Surrogate-model predictions

compound & theory & remark & work per unit area to separate the interface into two free surfaces [J/m^2] \\
\hline
P63/mmc Ti(10-10) on P-3m1 SrMg2N2(10-11) & ML-estimated r²SCAN+rVV10 & this method failed a lab check: work of separation & 2.4 \\
W$_{2}$C (010) [Pbcn] deposited on ZnO (10-10) [P6$_{3}$mc] & ML-estimated r²SCAN+rVV10 & this method failed a lab check: work of separation & 2.7 \\
WP$_{2}$ (010) [Cmc2$_{1}$] deposited on AuSn$_{4}$ (010) [Ccce] & ML-estimated r²SCAN+rVV10 & - & 0.9 \\
Re (10-10) [P6$_{3}$/mmc] deposited on Sr$_{2}$Si (100) [Pnma] & ML-estimated r²SCAN+rVV10 & this method failed a lab check: work of separation & 2 \\